Cu3Au(111) on Sr-ended SrHfO3(010) (orthorhombic perovskite structure)
functional: ML-r2SCAN+rVV10 with HSE06 band edges
Schottky barrier Φn: 2.83 eV

NaSbO3/CaHfxSn1−xO3 (x = 0.25) grown on LaAl0.5Ga0.5O3(001)
functional: an ML model of a dielectric-dependent hybrid+SOC
remark: this method failed a lab check
hole barrier from the first layer into the second layer: -0.34 eV

orthorhombic Sr2PdO3 (001) on top of orthorhombic Gd3NbO7 (100)
functional: ML-r2SCAN+rVV10 with HSE06 band edges
remark: 4f levels left out
hole barrier from the film into the substrate: 1.06 eV

cubic MgAl2O4 (110) on top of orthorhombic K2PtS2 (011)
functional: ML-r2SCAN+rVV10 with HSE06 band edges
hole barrier from the film into the substrate: -3.11 eV